Surrogate-model predictions

{"compound": "C2/c BiVO4(010) on Pa-3 MgTe2(100)", "method": "ML-predicted r2SCAN+rVV10", "work of separation per unit area [J/m²]": 0.86}